# Predictions of a model fitted to DFT for real and hypothetical materials

With ML-r2SCAN with HSE06 band edges, we obtain for a zinc vacancy in orthorhombic magnesium zinc telluride Mg₂ZnTe₃ [Cmc2₁] (optimal growth conditions for forming the defect) (remark: further charges may be stable) a midgap formation energy of 0.95 eV. With ML-r2SCAN+rVV10 with HSE06 band edges, we obtain for Pr on Ba's site in Ba6Bi2AsP [P21/c] (in the growth that favours it most) (remark: further charges may be stable) a midgap formation energy of 0.46 eV. Calculations on a zinc vacancy in monoclinic magnesium mercury zinc sulfide MgHgZn₂S₄ [P2/m] (optimal growth conditions for forming the defect) with ML-r2SCAN+rVV10 with HSE06 band edges (remark: further charges may be stable) yield a midgap formation energy of 1.00 eV. With ML-r2SCAN with HSE06 band edges, we obtain for a hydrogen interstitial in monoclinic lithium nickel protactinium selenide LiNiPaSe₃ [P2₁/m] (optimal growth conditions for forming the defect) (remark: further charges may be stable) a midgap formation energy of 1.17 eV.